Surrogate-model predictions for materials that may not exist (not simulated directly):

We ran ML-r²SCAN on Zr2PtCu2RhAs2 (P-4m2) and found that its maximum Drude plasma frequency is 3.81 eV.